# ML estimates for known or invented materials

LuCuCdZnTe4 in R3m
functional: ML-r2SCAN+rVV10
formation energy: -0.69 eV/atom